Rough figures, taken from calculations and perturbed at random

Crystal  Symmetry  System  Functional  Remark  Result
In2O3  -  -1 state of Cl in interstitial configuration, bixbyite  approximate r2SCAN  -  activation energy for migration (in all three dimensions) 2.33 eV
TiN  Fm-3m  Sn migration by the vacancy mechanism, rock-salt, on Ti's site, paired with a vacancy of Ti  approximate r2SCAN  -  migration barrier (in all three dimensions) 3.84 eV
C  Fd-3m  vacancy-mediated In diffusion, diamond-cubic, on C's site, paired with a vacancy of C, charge +1  approximate r2SCAN  At the highest saddle the closed shell isn't the lowest electronic state  rate-limiting migration barrier (in all three dimensions) 11.31 eV
HfZrO4  Pc  migration of interstitial Au, ordered ferroelectric, charge +3  approximate r2SCAN  r2SCAN's barrier changed by +0.33 eV from the smaller supercell to the larger, so it may not be converged in the cell's size  migration barrier (along [1 0 0]) 2.3 eV